Estimated by a model fitted to DFT

compound & symmetry & system & functional & result \\
\hline
Ge-I & - & complex of one In atom in place of a host Ge atom and a single Be atom replacing Ge at nearest-neighbour separation & ML-predicted HSE06 & binding energy (Fermi level at the valence band's top) 0.03 eV \\
HfZrO4 & Pc & Li_Hf-Zr_O complex, an ordered alloy & surrogate HSE06 & binding energy (attraction positive) for Li_Hf(-3) + Zr_O(+6) → Li_Hf–Zr_O(+3) 4.99 eV \\
θ-Al2O3 & - & Mn substituting for Al beside Ca on the Al site & ML-estimated HSE06 & binding energy (positive if they attract) (Ca_Al(-1) + Mn_Al(-1) → Ca_Al–Mn_Al(-2)) -0.53 eV \\
wurtzite GaN & - & Ni at an interstitial site and one Mg atom in place of a host Ga atom on neighbouring sites & ML-HSE06 & association energy for Mg_Ga(-1) + Ni_i(+1) → Mg_Ga–Ni_i(0) 0.89 eV \\
baddeleyite-type HfO2 & - & nearest-neighbour configuration of the Na_Hf substitutional defect and one N atom in an interstitial position & ML-HSE06 & neutral-state association energy 4.86 eV \\
InGaZnO4 & P2/m & Sb_In-F_i pair, an ordered alloy & ML-HSE06 & complex binding energy for total charge +2 -0.02 eV \\
low quartz (SiO$_{2}$) & - & defect pair of a vanadium interstitial defect and a Re dopant on a Si site & surrogate HSE06 & binding energy (energy cost of separating the pair) for ($\mathrm{Re_{Si}}$–$\mathrm{vanadium_{i}}$)$^{0}$ formed from $\mathrm{Re_{Si}}^{0}$ + $\mathrm{vanadium_{i}}^{0}$ 2.11 eV \\
bulk hexagonal BN & - & vacancy of N next to interstitial Cr & ML-predicted HSE06 & binding energy (positive if they attract) (v_N(+1) + Cr_i(+1) → v_N–Cr_i(+2)) 0.74 eV \\
antiferrodistortive SrTiO3 & - & P at a site normally held by Ti and one Sc atom in place of a host Ti atom on neighbouring sites & surrogate HSE06 & binding energy (positive if they attract) (Fermi level at the host's own trapped hole's level) -0.01 eV \\
hexagonal La2O3 & - & nearest-neighbor pair of interstitial Be and Li in place of one La atom & ML-predicted HSE06 & binding energy, neutral complex from neutral partners 6.91 eV \\
α-quartz GeO2 & P3121 & interstitial Cr beside Te on the O site & ML-HSE06 & binding energy (positive if they attract) (Te_O(0) + Cr_i(0) → Te_O–Cr_i(0)) 0.73 eV \\
zinc-blende CdTe & - & nearest-neighbour configuration of a single La atom replacing Cd and a single Br atom replacing Te & ML-HSE06 & binding energy with the Fermi level at the valence band's top -0.13 eV \\
β-Ga2O3 & - & missing Ga atom beside P in place of one Ga atom & surrogate HSE06 & binding energy, neutral complex from neutral partners 6.01 eV \\
rock-salt MgO & - & Al_Mg substitution next to rhenium substituting for magnesium & surrogate HSE06 & complex binding energy with E_F at mid-gap -0.5 eV \\
C-type Sc2O3 & - & C on Sc's site next to P on O's site & estimated HSE06 & binding energy (positive if they attract) (C_Sc(+1) + P_O(+7) → C_Sc–P_O(+8)) 1.65 eV \\
bixbyite In2O3 & Ia-3 & 1NN complex of the N_i defect with one Mo atom in place of a host In atom & ML-HSE06 & binding energy in the neutral charge state 1.88 eV \\